Estimated by a model fitted to DFT

Compound	Space group	System	Method	Remark	Result
antiferrodistortive strontium titanium oxide	-	Zr-Fe pair (Zr_Sr–Fe_Ti)	ML-predicted HSE06 hybrid DFT	shallow levels aren't counted	transition level ε(2+/3+) measured down from the CBM 2.65 eV
alpha-gallium(III) nitride	-	Y-Cu pair (Y_Ga–Cu_Ga)	estimated HSE06 hybrid DFT	shallow levels aren't counted	transition level ε(2-/-) measured down from the CBM 1.44 eV
bixbyite indium sesquioxide	No. 206	Cr-Sn pair (Cr_i–Sn_In)	estimated HSE06 hybrid DFT	shallow levels aren't counted	transition level ε(2+/3+) measured down from the CBM 0.8 eV
wurtzite aluminium nitride	-	H-Cl pair (H_i–Cl_N)	estimated HSE06 hybrid DFT	shallow levels aren't counted	transition level ε(+/3+) measured down from the CBM 3.66 eV